Estimated by a model fitted to DFT

Compound; Functional; Remark; Work of separation [J/m²]
orthorhombic BaBr₂ (100) with a tetragonal K₂PdCl₄ (001) overlayer; surrogate r2SCAN+rVV10; -; 0.19
CuAu(101) on NbSi2(0001) (C40 structure); surrogate r2SCAN+rVV10; this method has passed no lab check, and failed one on pairs that react; 3.03
Pt (001)/tungsten carbide-structured TaN (101̄0); surrogate r2SCAN+rVV10; this method has passed no lab check, and failed one on pairs that react; 2.51
P-62m TaN(10-11) on R-3m Bi(01-12); surrogate r2SCAN+rVV10; -; 1.39
cubic Bi₂Sn₂O₇ (110) with a cubic HfMo₂ (110) overlayer; surrogate r2SCAN+rVV10; this method failed a lab check: work of separation; 3.57
trigonal GaAsO₄ (0001) with a cubic SrTl (111) overlayer; surrogate r2SCAN+rVV10; this method failed a lab check: work of separation; 2.49
Cmcm YGe3(010) on P63/mmc AuSn(10-10); surrogate r2SCAN+rVV10; -; 1.84
rhombohedral RbSmO₂ (101̄1) with a tetragonal NbAs (001) overlayer; surrogate r2SCAN+rVV10; this method failed a lab check: work of separation; 1.12
tetragonal CuGaS₂ (101) with an orthorhombic Ag₂GeS₃ (100) overlayer; surrogate r2SCAN+rVV10; -; 0.55
cubic YNiSb (100) with an orthorhombic FeAl₃Si₂ (110) overlayer; surrogate r2SCAN+rVV10; this method failed a lab check: work of separation; 2.33
rhombohedral Bi (0001) with a tetragonal WSi₂ (110) overlayer; surrogate r2SCAN+rVV10; -; 1.51
cubic ZnS (110) with a hexagonal Os (0001) overlayer; surrogate r2SCAN+rVV10; this method failed a lab check: work of separation; 1.65
hexagonal Er (101̄1) with a hexagonal Re (101̄0) overlayer; surrogate r2SCAN+rVV10; -; 3.94
Fm-3m Ag(111) on P63/m Sr3GaN3(0001); surrogate r2SCAN+rVV10; this method failed a lab check: work of separation; 1.13
cubic UO₃ (110) with a cubic AgI (110) overlayer; surrogate r2SCAN+rVV10; -; 0.28
orthorhombic CaBr₂ (100) with a TiO₂ (100) (P4₂/mnm) overlayer; surrogate r2SCAN+rVV10; -; 0.57
I4/mmm Ca4P2O(001) on Pnma BaSi2O5(100); surrogate r2SCAN+rVV10; -; 0.92
cubic LiGa (111) with an orthorhombic HfSi₂ (001) overlayer; surrogate r2SCAN+rVV10; -; 1.32
hexagonal MnSb (101̄0) with a cubic TiC (100) overlayer; surrogate r2SCAN+rVV10; -; 1.3
I4/mmm Gd2BiO2(101) on Pnma Pt3Ge2(101); surrogate r2SCAN+rVV10; -; 1.51
cubic Rh (100) with a hexagonal ZrNi₃ (101̄1) overlayer; surrogate r2SCAN+rVV10; -; 5.26
P-4m2 Ga2AsP(112) [zincblende (110)] on Fm-3m SrCl2(110); surrogate r2SCAN+rVV10; -; 0.36
I4/m Ti5Te4(100) on P63mc MoN(11-20); surrogate r2SCAN+rVV10; -; 1.96
Fe(110) on ZrO2(111) (baddeleyite structure); surrogate r2SCAN+rVV10; this method failed a lab check: a work of adhesion's change between two substrates; 1.51